Surrogate-model predictions

* Zr(0001) on Sr-ended SrZrO3(101) (orthorhombic perovskite structure): ML-predicted r2SCAN+rVV10 (remark: this method failed a lab check: a work of adhesion's change between two substrates) W_sep 1.53 J/m2
* Cu(100)/ThSe(100): ML-predicted r2SCAN+rVV10 W_sep 1.72 J/m2
* Ti8C5(01-12)/Ni(111): ML-predicted r2SCAN+rVV10 W_sep 3.91 J/m2
* Pm-3m ScAl3(100) on P6322 Ni3N(0001): ML-predicted r2SCAN+rVV10 W_sep 4.3 J/m2
* SrS2(112)/ThOSe(001): ML-predicted r2SCAN+rVV10 W_sep 0.44 J/m2
* MoSi2(110)/Nb3Sn(100): ML-predicted r2SCAN+rVV10 W_sep 3.49 J/m2
* Nb2C(100)/Fe2B(001): ML-predicted r2SCAN+rVV10 W_sep 3.57 J/m2
* Pm-3n Nb3Au(111) on P63/mmc CuS(0001): ML-predicted r2SCAN+rVV10 W_sep 3.94 J/m2
* Ce(001) on V2C(110) (ζ-Fe2N structure): ML-predicted r2SCAN+rVV10 (remark: this method has passed no lab check, and failed one on pairs that react) W_sep 3.37 J/m2
* CaO2(001)/MgSc2S4(100): ML-predicted r2SCAN+rVV10 W_sep 0.48 J/m2
* Cu3Al(100)/PtAl(110): ML-predicted r2SCAN+rVV10 W_sep 3.04 J/m2
* TiAl(001)/δ-NbN(100): ML-predicted r2SCAN+rVV10 W_sep 3.79 J/m2
* W2B(001)/MgGeP2(100): ML-predicted r2SCAN+rVV10 (remark: this method failed a lab check: work of separation) W_sep 3.68 J/m2
* TiGe2(010)/Nb5Ge3(110): ML-predicted r2SCAN+rVV10 W_sep 3.3 J/m2
* ScPt(110)/Sr2NBr(0001): ML-predicted r2SCAN+rVV10 (remark: this method failed a lab check: work of separation) W_sep 0.49 J/m2
* ZrTe2(0001)/Tc(10-10): ML-predicted r2SCAN+rVV10 W_sep 1.61 J/m2